Estimates for ideal, clean interfaces

Formula; Theory; Remark; Result
1T-PdTe2(0001) deposited on hexagonal NbN(10-10); ML-estimated r2SCAN+rVV10; -; work of separation (WoS) 0.52 J m-2
1T'-MoTe2(001) deposited on tetragonal Zr2Ni(101); ML-estimated r2SCAN+rVV10; -; work of separation (WoS) 1.68 J m-2
Ag(111)/Al2SiO5(101) interface; ML-estimated r2SCAN+rVV10; this method failed a lab check: a work of adhesion's change between two substrates; interfacial cleavage energy 0.55 J m-2
P63/mmc Hf(10-10) on Immm V3B4(001); ML-estimated r2SCAN+rVV10; -; work of separation (WoS) 4.62 J m-2
orthorhombic Pd7Se4(110) deposited on hexagonal Cd(0001); ML-estimated r2SCAN+rVV10; -; work of separation (WoS) 1.78 J m-2
cubic La(111) deposited on tetragonal Mo3B2(110); ML-estimated r2SCAN+rVV10; -; work of separation (WoS) 3.65 J m-2
hexagonal Zr5Al3C(0001) deposited on tetragonal KInTe2(100); ML-estimated r2SCAN+rVV10; this method failed a lab check: work of separation; work of separation (WoS) 1.43 J m-2
cubic YPd3(100) deposited on orthorhombic MgB4(101); ML-estimated r2SCAN+rVV10; this method failed a lab check: work of separation; work of separation (WoS) 2.85 J m-2
P6/mmm NbAu2(11-20) on Fm-3m K2SiF6(110); ML-estimated r2SCAN+rVV10; this method failed a lab check: work of separation; work of separation (WoS) 0.87 J m-2
P213 PdGa(100) on I41/amd Mo2N(001); ML-estimated r2SCAN+rVV10; -; work of separation (WoS) 2.51 J m-2
antiperovskite Na3OCl(110) deposited on pyrochlore Ca2Ta2O7(110); ML-estimated r2SCAN+rVV10; -; work of separation (WoS) 0.97 J m-2
cubic GaN(110) deposited on cubic RuSi(100); ML-estimated r2SCAN+rVV10; -; work of separation (WoS) 2.03 J m-2
Be(0001)/B-terminated MgB2(10−14) interface; ML-estimated r2SCAN+rVV10; this method has passed no lab check, and failed one on pairs that react; interfacial cleavage energy 2.21 J m-2
hexagonal LiPd(0001) deposited on TiO2(100) [P42/mnm]; ML-estimated r2SCAN+rVV10; this method failed a lab check: work of separation; work of separation (WoS) 2.16 J m-2
R-3m Ti8C5(01-12) on Fm-3m Au(100); ML-estimated r2SCAN+rVV10; -; work of separation (WoS) 2.83 J m-2
orthorhombic W2C(010) deposited on cubic ZrN(100); ML-estimated r2SCAN+rVV10; -; work of separation (WoS) 3.18 J m-2